| crystal | symmetry | system | functional | remark | result |
|---|---|---|---|---|---|
| melt-quenched amorphous Te0.34Se0.25S0.23Ge0.18 | - | - | ML-r2SCAN+rVV10 | a learned potential made the glass | Young's modulus 16.2 GPa |
| AgPO3 (silver(I) metaphosphate) | P21/c, No. 14 | (10-2) slab, from the bulk band edges | ML-DFT (r2SCAN) | - | ionization energy 6.86 eV |
| Cd9Ru4Ca11 | Cmmm, No. 65 | (100) slab | ML-DFT (r2SCAN) | - | work function 2.82 eV |
| Pnma CaSnO3(100) on R3m InSe(0001) | - | - | ML-r2SCAN+rVV10 with HSE06 band edges | - | valence offset (film less substrate) -2.14 eV |
| melt-quenched amorphous Si0.84Al0.12La0.04Ox | - | - | ML-hybrid DFT (HSE06) | a learned potential made the glass | predicted gap with tail states 5.97 eV |
| K2SI6 | P21/c, No. 14 | (100) slab | ML-r2SCAN+rVV10 | - | surface energy 0.18 J/m2 |
| GaP/AlP0.3125As0.6875 interface, pseudomorphic on AlP(001) | - | - | ML-HSE06+SOC | this method failed a lab check | hole barrier from the first layer into the second 0.11 eV |
| BiSc4O | C2/c, No. 15 | (100) slab | ML-DFT (r2SCAN) | - | surface energy 0.97 J/m2 |